Surrogate-model predictions

Q: What does ML-predicted r²SCAN+rVV10 give for the Pm-3m ScPt(110)/P6/mmm CoSn(20-21) interface?
A: The work of separation is 2.39 J/m².

Q: What does ML-predicted r²SCAN+rVV10 give for Pm-3m LaZn(100) on Im-3m V(100)?
A: The work of separation is 3.09 J/m².

Q: What does ML-predicted r²SCAN+rVV10 give for the P42/mnm Ti2N(110)/Cmcm La3TaO7(110) interface (remark: this method failed a lab check: work of separation)?
A: The work of separation is 2.54 J/m².

Task: estimate the ML-predicted r²SCAN+rVV10 result for the O-terminated delafossite-structured PtCoO2(01−11)–W(110) interface (remark: this method has passed no lab check, and failed one on pairs that react).
Answer: work of separation 3.71 J/m²

Q: What does ML-predicted r²SCAN+rVV10 give for the tugarinovite-structured MoO2(100)–In(101) interface (remark: this method has passed no lab check, and failed one on pairs that react)?
A: The work of separation is 0.84 J/m².

Q: What does ML-predicted r²SCAN+rVV10 give for the R-3c LaCuO3(01-12)/Fm-3m CaO(100) interface (remark: this method failed a lab check: work of separation)?
A: The work of separation is 1.15 J/m².

Task: estimate the ML-predicted r²SCAN+rVV10 result for Pm-3m Ni3Ge(100) on F-43m GaAs(100) (remark: this method failed a lab check: work of separation).
Answer: work of separation 3.57 J/m²

Q: What does ML-predicted r²SCAN+rVV10 give for the Im-3m Fe(110)/I4/m Ti4O5(100) interface?
A: The work of separation is 3.48 J/m².

Task: estimate the ML-predicted r²SCAN+rVV10 result for the P213 CoSi(100)/P-62m TaN(10-10) interface.
Answer: work of separation 3.47 J/m²

Q: What does ML-predicted r²SCAN+rVV10 give for the Pmmn CuTe(001)/P63cm YInO3(10-10) interface (remark: this method failed a lab check: work of separation)?
A: The work of separation is 0.37 J/m².

Task: estimate the ML-predicted r²SCAN+rVV10 result for the R-3m LiPb(10-11)/P63/m Nb3Se4(11-20) interface.
Answer: work of separation 0.9 J/m²

Task: estimate the ML-predicted r²SCAN+rVV10 result for the Im-3m Nb(100)/Pnma MoGe2(100) interface.
Answer: work of separation 4.66 J/m²

Task: estimate the ML-predicted r²SCAN+rVV10 result for the α-MoB-structured MoB(112)–Re(0001) interface (remark: this method has passed no lab check, and failed one on pairs that react).
Answer: work of separation 4.93 J/m²

Task: estimate the ML-predicted r²SCAN+rVV10 result for the matlockite-structured LaOCl(001)–Ru(0001) interface (remark: this method failed a lab check: a work of adhesion's change between two substrates).
Answer: work of separation 0.86 J/m²

Task: estimate the ML-predicted r²SCAN+rVV10 result for Cmcm Nb2B3(010) on P4/mmm NbRu(111).
Answer: work of separation 4.53 J/m²

Task: estimate the ML-predicted r²SCAN+rVV10 result for Pnma SrRuO3(100) on Fm-3m Au(111).
Answer: work of separation 1.12 J/m²